Approximate values: calculated results with some random noise added.

Estimated valence offset (film less substrate) for P42/ncm AuBr(001) on Fd-3m Ge(100) (approximate r²SCAN+rVV10 with HSE06 band edges): -1.49 eV.
What does approximate r2SCAN meta-GGA give for the segregation energy (from the interior of Si0.25Ge0.75) of interstitial bromine at the interface of germanium grown on (001)-oriented Si0.25Ge0.75 (0.79 x 10^14 cm^-2) (remark: the alloy is an ordered stand-in)? -0.03 eV.
According to approximate r2SCAN meta-GGA, the migration barrier (within the (0 0 1) plane) for Ni_i migration in bulk 2H-MoS2 (P6_3/mmc, hexagonal, neutral charge state) equals about 1.27 eV.
According to approximate HSE06 with spin–orbit coupling, the electron barrier from the first layer into the second for CdS0.125Se0.875/Cd0.0625Mg0.9375Se0.75Te0.25 on CdS0.125Se0.875(001) equals 1.1 eV.
Approximate r²SCAN (VASP, relaxed) | S_Si in the film at the a-Ti0.50Si0.50/Si interface (sample 7, site 3, neighbors: 7 Ti, 1 Si) | shift of the electron barrier | 0.0 eV
Within the approximate r²SCAN (Ansatz, unrelaxed, spin orbit: False) approximation, the segregation energy from the bulk for antimony replacing silicon at site 1 (surrounded by 2 Ge and 2 Si) in atomic layer 5 of sample 2 of an amorphous Ti0.50(Si,Ge)0.50 contact on Si0.5Ge0.5 takes the value 0.22 eV.
Within the approximate r²SCAN (VASP, on a learned potential's structure, mesh ang: 32) approximation, the segregation energy per defect for a Σ17(223) grain boundary in Ir with C in hole 3 and N for its roomy atom and P for its tight atom takes the value about -1.12 eV.
Using approximate HSE06 hybrid DFT, we find that the binding energy (positive if they attract) (between neutral defects) for the Hf–B complex (HfSi–BSi) in beta-N4Si3 is about 0.78 eV.
The migration barrier (within the (0 0 1) plane) obtained with approximate HSE06 hybrid DFT for diffusion of the O_Se-V_Se complex in bulk 2H-Se2W (P6_3/mmc, hexagonal, neutral charge state) is 3.97 eV.
Based on approximate r²SCAN+rVV10 with HSE06 band edges, the electron barrier from the lower sheet into the upper for a vertical SnO/BiBrTe heterostructure of monolayers is estimated at 2.42 eV.
Entry for the Y–Al complex (YZr–AlHf) in HfO4Zr (Pc, monoclinic, compositionally ordered alloy): approximate HSE06 hybrid DFT metastable transition level above valence band (-1/-2) = 1.80 eV.
The short answer is that the approximate r2SCAN meta-GGA transition level above valence band (+1/0) for Ga on Sn's site next to a vacancy of O in rutile SnO2 (P42/mnm) (remark: at or just beyond a band edge in HSE06) is 2.18 eV.
With the approximate r²SCAN (VASP, relaxed) functional, the segregation energy from the bulk for Ga_Ge in the film at the a-Ti0.50Ge0.50/Ge interface (sample 1, site 11, neighbors: 8 Ti, 1 Ge) works out to about 0.1 eV.
